Values estimated by a neural network for materials that may not exist (not first-principles results).

hexagonal ZnTi5 (P-62m, no. 189) / ML-DFT (r2SCAN) / resistivity ρ at 300 K: 78 micro-ohm cm
monoclinic SnCa2GeSe6 (P2/c, no. 13) / ML-hybrid DFT (HSE06) / estimated band gap: 1.12 eV
GaAs0.1875Sb0.8125/Al0.8125Ga0.1875As0.3125P0.6875 interface, (001) orientation, at the in-plane lattice constant of GaP / ML-HSE06 + SOC (remark: this method failed a lab check) / conduction band discontinuity ΔEc (positive if higher in the second layer): -0.07 eV
P in Al at 450 K / ML-DFT (r2SCAN) / grain-boundary segregation free energy ΔG_seg: -0.61 eV
Pd(001)/HfO2(001) (tetragonal zirconia structure) / ML-r2SCAN+rVV10 with HSE06 band edges / Ec − EF at the interface: 2.34 eV
a-(GeO2)0.86(ZrO2)0.14 / ML-r2SCAN+rVV10 (remark: a learned potential made the glass) / gravimetric density: 3.87 g/cm3
a-Si0.68Al0.2Ta0.12O1.707N0.169 / an ML model of a learned potential / specific mass: 3.02 g/cm3
rhombohedral CrGeF6(10-14) slab (R-3, no. 148), from the bulk band edges / ML-r2SCAN+U / ionization potential (IP): 7.40 eV
monoclinic Ni2Zn3CN2 (P2/c, no. 13) / ML-r2SCAN+rVV10 / estimated band gap: 0.00 eV
cubic NbScBa2O6 (Fm-3m, no. 225) / ML-r2SCAN+U and HSE06 / εs: 46.8
hexagonal GaInFe4C2 (P-6m2, no. 187) / ML-DFT (r2SCAN) / formation energy per atom: 0.09 eV/atom
cubic AgBr(100)/cubic Si(110) interface / ML-r2SCAN+rVV10 with HSE06 band edges / valence band discontinuity ΔEv (positive if higher in the film): -0.79 eV
orthorhombic Dy5Se3(100) slab (Pnma, no. 62) / ML-DFT (r2SCAN) / γ_surf: 0.88 J/m2
Hg3In2S6 (R3), at 300 K / ML-DFT (r2SCAN) / lattice contribution to thermal conductivity in the isotopically pure limit: 0.57 W m⁻¹ K⁻¹
amorphous HfO2/Ti3Mg interface / ML-DFT (r2SCAN) (remark: a learned potential made the glass; this method failed a lab check) / effective gate work function φm,eff: 3.39 eV
tetragonal Tb4Na5Si4O16F (I-4, no. 82) / ML-hybrid DFT (HSE06) (remark: 4f levels left out) / estimated band gap: 6.60 eV
monoclinic Li4AsNb3O8F8 (P2/c, no. 13) / ML-HSE06, on the structure from r2SCANh / high-frequency dielectric constant (HSE06): 3.02
hexagonal ErGe2Al3(11-21) slab (P6/mmm, no. 191) / ML-DFT (r2SCAN) / γ_surf: 0.69 J/m2
monoclinic RuAgF4(11-1) slab (P2_1/c, no. 14) / ML-r2SCAN+U / γ_surf: 0.45 J/m2
In0.125Ga0.875P/In0.25Al0.75P interface, (001) orientation, at the in-plane lattice constant of Al0.3125Ga0.6875As0.75Sb0.25 / ML-HSE06 + SOC (remark: this method failed a lab check) / valence band discontinuity ΔEv (positive if higher in the first layer): 0.48 eV
rhombohedral SnAl3GeSb3 (R3m, no. 160) / ML-r2SCAN+rVV10 / mh*: 0.33 m_e
orthorhombic ZnDy3N2 (Pmmn, no. 59) / ML-r2SCAN+rVV10 / formation energy per atom: -1.40 eV/atom
tetragonal MgH2(100)/cubic SnTe(100) interface / ML-r2SCAN+rVV10 with HSE06 band edges / valence band discontinuity ΔEv (positive if higher in the film): -3.42 eV
triclinic ZrTbO4(01-1) slab (P-1, no. 2) / ML-DFT (r2SCAN) (remark: 4f levels left out) / ionization potential (IP): 6.24 eV